formula  symmetry  case  method  remark  result
Mn3Sn2Se3S5  C2/m  -  ML-r²SCAN+rVV10  -  estimated electronic band gap 0.00 eV
KAu(IO3)4  P1  -  ML-r²SCAN, quasi-harmonic to first order  -  αV/3 at 300 K (r2SCAN) 20.4 ppm/K
interface of K0.5Na0.5TaO3 with LaGaO3, (001) orientation, at the in-plane lattice constant of LaInO3  -  -  an ML model of a dielectric-dependent hybrid+SOC  this method failed a lab check  valence band offset of K0.5Na0.5TaO3 with respect to LaGaO3 0.03 eV
RuAgZnCuP4  I-4  -  ML-r²SCAN+rVV10  -  estimated electronic band gap 0.00 eV
interface of AlGaN (12.5% Al) with InAlN (37.5% In), (0001) orientation, at the in-plane lattice constant of AlN  -  -  ML-HSE06+SOC  this method failed a lab check  conduction band offset of In0.375Al0.625N with respect to Al0.125Ga0.875N -0.66 eV
RbTaO4  I41/a  -  ML-r2SCAN meta-GGA  -  modulus of rigidity (G) 11.9 GPa
Bi2GeSO8  P-1  -  ML-HSE06 hybrid DFT  -  estimated electronic band gap 4.44 eV
PdBi2 contact to single-layer GaTe  -  -  ML-r²SCAN+rVV10 with HSE06 band edges  this method failed a lab check  n-type barrier height 0.38 eV
K3ScF6  P21/c  -  ML-r²SCAN+U  -  modulus of rigidity (G) 15.5 GPa
Pr2Ti3O9  C2  Ti and Pr on each other's sites, charge: 0  ML-r²SCAN+U  -  swap energy ΔE_swap for two nearby atoms 3.02 eV
CeZn2Co3B12  Pm  -  ML-r2SCAN meta-GGA  -  electron-phonon resistivity at 300 K 48 uOhm cm
TiSe2 contact to single-layer h-BN  -  -  ML-r²SCAN+rVV10 with HSE06 band edges  this method failed a lab check  n-type barrier height 3.99 eV
Ca(111) on BeO(10−10) (wurtzite structure)  -  -  ML-r²SCAN+rVV10 with HSE06 band edges  -  n-type barrier height 3.90 eV
Zr(10-11) (P63/mmc) deposited on InAs(110) (F-43m)  -  -  ML-r²SCAN+rVV10 with HSE06 band edges  this method failed a lab check  n-type barrier height -0.37 eV
non-crystalline Co39Ti13Ta31Zr17  -  -  ML-r2SCAN meta-GGA  a learned potential made the glass  volumetric mass density 10.65 g/cm3
Li6Y3Sc2GaC6  Cc  -  ML-HSE06 hybrid DFT  -  estimated electronic band gap 1.04 eV
Rb2NbF5Cl  I4mm  -  ML-HSE06 hybrid DFT  -  estimated electronic band gap 2.56 eV
monolayer SnSe on TiN(110)  -  -  ML-r²SCAN+rVV10  -  work of adhesion W_adh for rigid separation 3.06 J/m^2
amorphous B69Si31 at 2.421 g/cm³  -  -  ML-r²SCAN+rVV10  a learned potential made the glass  formation energy relative to the pure elements 0.29 eV per atom
Ba2ScIr3Ge4  P-4m2  -  ML-r2SCAN meta-GGA  -  free-carrier plasma frequency 3.57 eV
amorphous As63Sc37 oxide  -  -  ML-r2SCAN meta-GGA  a learned potential made the glass  energy of formation (E_form) -2.47 eV per atom
Sr5Sb4Rh  Fd-3m  -  ML-r2SCAN meta-GGA  -  bulk modulus 38.1 GPa
56.7SnO2–40.2ZrO2–3.1Ga2O3 glass (mol%)  -  -  ML-r²SCAN+rVV10  a learned potential made the glass  volumetric mass density 6.06 g/cm3
CaUO4(01-12) (R-3m) with a CaF2(110) (Fm-3m) overlayer  -  -  ML-r²SCAN+rVV10  this method failed a lab check  work per unit area to separate the interface into two free surfaces 1.04 J/m^2